Surrogate-model predictions

surrogate r2SCAN+rVV10 gives tetragonal Ba2OTe(001) with an α-Co2Si(100) overlayer (remark: this method failed a lab check: work of separation) a work of separation W_sep of 1.53 J/m2.
surrogate r2SCAN+rVV10 gives cubic NiAl(110) with an AlB2-type ThNi2(0001) overlayer a work of separation W_sep of 3.71 J/m2.
surrogate r2SCAN+rVV10 gives B1 CdO(100) with a tetragonal SnO2(110) overlayer a work of separation W_sep of 1.73 J/m2.
surrogate r2SCAN+rVV10 predicts that tetragonal Cu2ZnGeS4(110) with a tetragonal ZrS(001) overlayer (remark: this method failed a lab check: work of separation) has a work of separation W_sep of 0.58 J/m2.
surrogate r2SCAN+rVV10 predicts that hexagonal TaSi2(10-10) with a tetragonal FePt(100) overlayer has a work of separation W_sep of 5.1 J/m2.
surrogate r2SCAN+rVV10 gives trirutile ZnSb2O6(101) with a hexagonal La10Si8O3(10-10) overlayer (remark: this method failed a lab check: work of separation) a work of separation W_sep of 3.26 J/m2.
surrogate r2SCAN+rVV10 predicts that orthorhombic P(010) with an anosovite-type Ta3N5(001) overlayer has a work of separation W_sep of 0.51 J/m2.
surrogate r2SCAN+rVV10 gives cubic LaAlO3(110) with a D03 LaMg3(100) overlayer (remark: this method failed a lab check: work of separation) a work of separation W_sep of 1.29 J/m2.
surrogate r2SCAN+rVV10 gives TaN(11-20) [P-62m] with a hexagonal C(0001) overlayer a work of separation W_sep of 0.45 J/m2.
surrogate r2SCAN+rVV10 predicts that antifluorite Rh2P(111) with a Mn5Si3-type Ti5Si3(0001) overlayer has a work of separation W_sep of 3.8 J/m2.
surrogate r2SCAN+rVV10 gives tetragonal BaTiO3(110) with a face-centered cubic Pt(100) overlayer (remark: this method failed a lab check: work of separation) a work of separation W_sep of 1.42 J/m2.
surrogate r2SCAN+rVV10 predicts that P42/mnm MoO2(100) on Fm-3m MgO(100) (remark: this method failed a lab check: work of separation) has a work of separation W_sep of 0.7 J/m2.
surrogate r2SCAN+rVV10 gives Fm-3m CoSi2(111) on Pm-3m Fe4N(110) a work of separation W_sep of 3.93 J/m2.
surrogate r2SCAN+rVV10 predicts that cubic LuS(100) with a GdFeO3-type SrRuO3(010) overlayer has a work of separation W_sep of 4.34 J/m2.
surrogate r2SCAN+rVV10 gives cubic ZrO2(110) with a body-centered cubic W(110) overlayer (remark: this method failed a lab check: work of separation) a work of separation W_sep of 2.04 J/m2.
surrogate r2SCAN+rVV10 predicts that Al(001) on N-ended Ti3AlN(111) (antiperovskite structure) (remark: this method has passed no lab check, and failed one on pairs that react) has a work of separation W_sep of 2.4 J/m2.